Q: What does ML-r2SCAN+rVV10 give for TaNi₂ (110) covered by Pd₅B₂ (100)?
A: The contact potential is -0.1 eV.

Task: estimate the ML-r2SCAN+rVV10 result for Nb₃Ge (100) covered by TaC (100).
Answer: contact potential -0.1 eV

Task: estimate the ML-r2SCAN+rVV10 result for R-3m Bi4Se3(0001) on Pm-3m Sc3InN(100), fit 3.
Answer: contact potential 1.5 eV

Task: estimate the ML-r2SCAN+rVV10 result for Fd-3m MgCu2(100) on Fm-3m NdSb(100).
Answer: contact potential 0.3 eV

Q: What does ML-r2SCAN+rVV10 give for Fm-3m ThP(100) on I41/amd YSi2(001)?
A: The contact potential is -1.6 eV.

Task: estimate the ML-r2SCAN+rVV10 result for HfMo₂ (100) covered by NdZn (111).
Answer: contact potential -0.1 eV

Q: What does ML-r2SCAN+rVV10 give for Cmcm YSi(001) on Im-3m W(110)?
A: The contact potential is -1.7 eV.

Q: What does ML-r2SCAN+rVV10 give for Nb₃Si₂ (110) covered by CaTi₂O₄ (001)?
A: The contact potential is -1.7 eV.

Q: What does ML-r2SCAN+rVV10 give for CuAl₂ (101) covered by Pt (111)?
A: The contact potential is 1.2 eV.

Task: estimate the ML-r2SCAN+rVV10 result for CoSi₂ (111) covered by Mo₂C (010).
Answer: contact potential -0.9 eV

Task: estimate the ML-r2SCAN+rVV10 result for Fd-3m LiGa(110) on P63/mmc C(0001).
Answer: contact potential -0.2 eV

Q: What does ML-r2SCAN+rVV10 give for Au (111) covered by Zr₃Ge (100), coincidence cell 2?
A: The contact potential is -1.7 eV.